Surrogate-model predictions

surrogate HSE06 run on gallium nitride, defect pair of lithium replacing gallium and tellurium replacing nitrogen finished: binding energy (positive if they attract) (Li_Ga(0) + Te_N(+1) → Li_Ga–Te_N(+1)) = 3.02 eV
ML-estimated HSE06 run on monoclinic zirconia, defect pair of a zirconium vacancy and an interstitial iron atom finished: binding energy (positive if they attract) (v_Zr(-1) + Fe_i(+2) → v_Zr–Fe_i(+1)) = 3.62 eV
ML-HSE06 run on SiC (space group P63mc), Zn migration by the vacancy mechanism, 4H, on Si's site, paired with a vacancy of Si, charge -2 finished: migration barrier = 3.72 eV
ML-predicted r2SCAN run on zircon-type ZrSiO4 (space group #141), interstitial vanadium diffusion, triply positive finished: migration barrier = 0.81 eV
estimated HSE06 run on o-hafnium oxide (space group #29), defect pair of boron replacing hafnium and nitrogen replacing oxygen finished: binding energy (positive if they attract) (B_Hf(-3) + N_O(-1) + 4 e⁻ → B_Hf–N_O(-8)) = -0.25 eV
ML-estimated HSE06 run on MgO (space group Fm-3m), Mn migration by the interstitial mechanism, rock-salt, charge +1 finished: migration barrier = 0.46 eV
surrogate r2SCAN run on aluminum arsenide, interstitial germanium (Ge(i)) diffusion, doubly positive finished: migration barrier = 1.43 eV
ML-predicted HSE06 run on h-boron nitride (space group #194), defect pair of zinc replacing boron and zinc replacing boron finished: binding energy (positive if they attract) (Fermi level at mid-gap) = -0.73 eV
estimated HSE06 run on anatase titanium dioxide (space group #141), defect pair of carbon replacing titanium and sulfur replacing oxygen (remark: shallow levels aren't counted) finished: transition level above valence band (+4/+2) = 2.21 eV
ML-estimated HSE06 run on hexagonal lanthanum oxide (space group #164), defect pair of hafnium replacing lanthanum and titanium replacing lanthanum finished: binding energy (positive if they attract) (Hf_La(+1) + Ti_La(0) → Hf_La–Ti_La(+1)) = 0.19 eV
estimated r2SCAN run on CaF2 (space group Fm-3m), Se migration by the interstitial mechanism, fluorite-type, charge +2 finished: migration barrier = 1.49 eV
ML-estimated HSE06 run on hafnium silicate (space group #141), defect pair of zinc replacing silicon and an interstitial iron atom (remark: shallow levels aren't counted) finished: transition level above valence band (-1/-2) = 5.19 eV
estimated r2SCAN run on germanium, interstitial ruthenium (Ru(i)) diffusion, net charge 0 finished: migration barrier = 0.67 eV
estimated r2SCAN run on Ta (space group Im-3m), Hf migration by the vacancy mechanism, bcc, on Ta's site, paired with a vacancy of Ta finished: migration barrier = 1.05 eV
surrogate HSE06 run on aluminum nitride, defect pair of silicon replacing nitrogen and an interstitial nickel atom finished: binding energy (positive if they attract) (Fermi level at the conduction band's bottom) = 0.74 eV
estimated HSE06 run on zinc oxide, defect pair of an interstitial chromium atom and an interstitial manganese atom (remark: shallow levels aren't counted) finished: transition level above valence band (+1/0) = 2.42 eV
ML-r2SCAN run on rhombohedral lithium tantalate (space group #161), interstitial cobalt (Co(i)) diffusion, singly positive finished: migration barrier = 1.18 eV
ML-predicted HSE06 run on sapphire (alumina), defect pair of barium replacing aluminum and carbon replacing oxygen finished: binding energy (positive if they attract) (Fermi level at the valence band's top) = 2.88 eV
ML-estimated HSE06 run on InGaZnO4 (space group P2/m), Li on Zn's site next to Sr on In's site, an ordered alloy finished: binding energy (positive if they attract) (Fermi level at the valence band's top) = 0.36 eV
ML-HSE06 run on ordered Hf0.5Zr0.5O2 (space group #7), defect pair of lutetium replacing hafnium and scandium replacing hafnium, alloy with ordered site occupancy finished: binding energy (positive if they attract) (Lu_Hf(-1) + Sc_Hf(-1) → Lu_Hf–Sc_Hf(-2)) = -0.16 eV
estimated HSE06 run on gallium arsenide, defect pair of calcium replacing gallium and an interstitial nitrogen atom finished: binding energy (positive if they attract) (Ca_Ga(-1) + N_i(+1) → Ca_Ga–N_i(0)) = 0.76 eV
estimated HSE06 run on CuAu-type In0.5Ga0.5As, defect pair of carbon replacing indium and zirconium replacing indium, alloy with ordered site occupancy finished: binding energy (positive if they attract) (C_In(+1) + Zr_In(+1) → C_In–Zr_In(+2)) = -0.16 eV
ML-HSE06 run on BeO (space group P63mc), I migration by the vacancy mechanism, wurtzite, on O's site, paired with a vacancy of O, charge +3 finished: migration barrier = 4.4 eV
ML-predicted HSE06 run on 2H-molybdenum disulfide, defect pair of carbon replacing sulfur and an interstitial nitrogen atom (remark: shallow levels aren't counted) finished: transition level above valence band (+1/0) = 0.3 eV
ML-HSE06 run on rhombohedral lanthanum aluminate (space group #167), interstitial nitrogen (N(i)) diffusion, triply negative finished: migration barrier = 1.71 eV
ML-predicted HSE06 run on cubic yttrium oxide, defect pair of molybdenum replacing yttrium and molybdenum replacing yttrium finished: binding energy (positive if they attract) (between neutral defects) = 0.74 eV
estimated HSE06 run on c-indium oxide, defect pair of antisite indium on the oxygen sublattice and tungsten replacing indium finished: binding energy (positive if they attract) (Fermi level at the conduction band's bottom) = 2.76 eV
ML-HSE06 run on monoclinic gallium oxide, defect pair of chlorine replacing oxygen and lithium replacing gallium (remark: shallow levels aren't counted) finished: transition level above valence band (0/-1) = 1.33 eV
surrogate HSE06 run on zinc-blende SiGe (space group F-43m), interstitial Cr next to interstitial O, an ordered alloy (remark: shallow levels aren't counted) finished: transition level below conduction band (+1/0) = 0.32 eV
ML-HSE06 run on gallium antimonide, defect pair of an interstitial cobalt atom and an interstitial potassium atom finished: binding energy (positive if they attract) (Fermi level at mid-gap) = -0.13 eV
surrogate HSE06 run on indium phosphide, defect pair of lanthanum replacing indium and an indium vacancy finished: binding energy (positive if they attract) (Fermi level at the valence band's top) = 0.54 eV
surrogate HSE06 run on silicon, defect pair of an interstitial carbon atom and an interstitial manganese atom finished: binding energy (positive if they attract) (Fermi level at the conduction band's bottom) = 2.23 eV